Machine-learning estimates, not calculations

orthorhombic Pt<sub>2</sub>Ge<sub>3</sub> (100)/monoclinic Zn<sub>2</sub>V<sub>2</sub>O<sub>7</sub> (021) stack by ML-predicted r²SCAN+rVV10 (remark: this method failed a lab check: work of separation) -> ideal work of separation (W<sub>sep</sub>) 1.15 J/m2
cubic CoSi (111)/hexagonal Ti<sub>2</sub>GaC (0001) stack by ML-predicted r²SCAN+rVV10 -> ideal work of separation (W<sub>sep</sub>) 5.07 J/m2
hexagonal Tm (0001)/marcasite-type OsSb<sub>2</sub> (010) stack by ML-predicted r²SCAN+rVV10 (remark: this method failed a lab check: work of separation) -> ideal work of separation (W<sub>sep</sub>) 2.95 J/m2
R-3m Bi4Se3(0001) on Cmcm V2B3(111) by ML-predicted r²SCAN+rVV10 -> ideal work of separation (W<sub>sep</sub>) 1.01 J/m2
fcc Au (110)/tetragonal Pd<sub>4</sub>S (001) stack by ML-predicted r²SCAN+rVV10 -> ideal work of separation (W<sub>sep</sub>) 2.72 J/m2
Hf(0001) on ZrN(110) (rock salt structure) by ML-predicted r²SCAN+rVV10 (remark: this method has passed no lab check, and failed one on pairs that react) -> separation work 3.64 J/m2
orthorhombic Mo<sub>2</sub>C (010)/bcc Mo (110) stack by ML-predicted r²SCAN+rVV10 -> ideal work of separation (W<sub>sep</sub>) 5.18 J/m2
C2/m Ni3Sn4(100) on Amm2 BaTiO3(100) by ML-predicted r²SCAN+rVV10 (remark: this method failed a lab check: work of separation) -> ideal work of separation (W<sub>sep</sub>) 1.47 J/m2